Calculated results with some random noise added

{"formula": "monoclinic HfO2", "case": "W_Hf substitution beside a Sn atom occupying a Hf site", "xc": "approximate HSE06", "binding energy with the Fermi level at mid-gap [eV]": 0.31}
{"formula": "Si-I", "case": "nearest-neighbor pair of a carbon atom at an interstitial site and a boron atom occupying a silicon site", "xc": "approximate HSE06", "binding energy, neutral complex from neutral partners [eV]": 1.99}
{"formula": "wurtzite GaN", "case": "1NN complex of F occupying one N site with Mn on the Ga sublattice", "xc": "approximate HSE06", "binding energy at E_F = the conduction band's bottom [eV]": 0.35}
{"formula": "θ-Al2O3", "case": "N on O's site next to a vacancy of O", "xc": "approximate HSE06", "energy released by the reaction N_O(-1) + v_O(0) → N_O–v_O(-1) [eV]": 0.39}
{"formula": "4H-SiC", "case": "nearest-neighbour configuration of H at an interstitial site and Ti on the Si sublattice", "xc": "approximate HSE06", "binding energy for all-neutral constituents [eV]": 1.04}
{"formula": "Hf0.5Zr0.5O2 in hafnia's polar orthorhombic form, with Hf and Zr in alternate (001) planes", "case": "Sc-on-Hf substitution next to Al occupying one Hf site", "xc": "approximate HSE06", "remark": "the host may rearrange around Al_Hf–Sc_Hf(0)", "binding energy with pair and constituents neutral [eV]": 1.49}